1. SrFe2Ge2 [I4/mmm], Fe and Ge on each other's sites, charge: 0: ML-DFT-r2SCAN formation energy of a close antisite pair 2.30 eV
2. cubic Nb3 Ni1 [Pm$\bar{3}$n], Ni_Nb + Nb_Ni antisite pair, charge: 0: ML-DFT-r2SCAN formation energy of a close antisite pair 0.71 eV
3. tetragonal As3 Fe1 [P$\bar{4}$m2], Fe_As + As_Fe antisite pair, charge: 0: ML-DFT-r2SCAN formation energy of a close antisite pair 2.94 eV
4. monoclinic Cu1 S2 Y1 [P2$_{1}$/c], Cu_S + S_Cu antisite pair, charge: 0: ML-r2SCAN+rVV10 formation energy of a close antisite pair 4.27 eV
5. IrFe2 [Cmmm], Fe and Ir on each other's sites, charge: 0: ML-DFT-r2SCAN formation energy of a close antisite pair 0.18 eV
6. monoclinic Si$_{2}$H$_{8}$C$_{4}$N$_{2}$O [Pm], H_C + C_H antisite pair, charge: 0: ML-DFT-r2SCAN formation energy of a close antisite pair 0.75 eV
7. Ge8Te9 [R-3m], Ge and Te on each other's sites, charge: 0: ML-r2SCAN+rVV10 formation energy of a close antisite pair 0.81 eV
8. orthorhombic As1 Rh1 Ta1 [Pnma], Rh_Ta + Ta_Rh antisite pair, charge: 0: ML-DFT-r2SCAN formation energy of a close antisite pair 1.30 eV
9. hexagonal Al1 Nb1 Y1 [P6$_{3}$/mmc], Al_Nb + Nb_Al antisite pair, charge: 0: ML-DFT-r2SCAN formation energy of a close antisite pair 0.70 eV
10. trigonal Cu3 Li1 Pt5 [P$\bar{3}$1m], Li_Pt + Pt_Li antisite pair, charge: 0: ML-DFT-r2SCAN formation energy of a close antisite pair 0.37 eV
11. tetragonal ordered GaSb$_{0.75}$As$_{0.25}$ [I$\bar{4}$2m], Sb_Ga + Ga_Sb antisite pair, charge: 0: ML-DFT-r2SCAN formation energy of a close antisite pair 2.23 eV
12. orthorhombic B4 Mg5 Rh8 [Cmmm], Rh_Mg + Mg_Rh antisite pair, charge: 0: ML-DFT-r2SCAN formation energy of a close antisite pair 2.42 eV
13. tetragonal O8 Pt4 Y1 [I4/mmm], O_Pt + Pt_O antisite pair, charge: 0: ML-DFT-r2SCAN formation energy of a close antisite pair 3.56 eV
14. triclinic Cu2 Na2 O11 Si4 [P$\bar{1}$], Na_Si + Si_Na antisite pair, charge: 0: ML-DFT-r2SCAN formation energy of a close antisite pair 3.82 eV
15. rhombohedral Ge1 Lu2 Ni1 O6 [R$\bar{3}$], Ni_Lu + Lu_Ni antisite pair, charge: 0: ML-DFT-r2SCAN formation energy of a close antisite pair 1.79 eV
16. tetragonal Cd1 Cu2 Se4 Sn1 [I$\bar{4}$2m], Cu_Cd + Cd_Cu antisite pair, charge: 0: ML-DFT-r2SCAN formation energy of a close antisite pair 0.22 eV